Estimates for ideal, clean interfaces

At the ML-r²SCAN+rVV10 level, cubic FeNi3(110)/rhombohedral NaNO3(10-11) (remark: this method failed a lab check: work of separation) shows an ideal work of separation of 0.89 J/m².

According to ML-r²SCAN+rVV10, cubic FeNi3(100)/β-Mn-type Mo3Al2C(100) has an ideal work of separation of 4.74 J/m².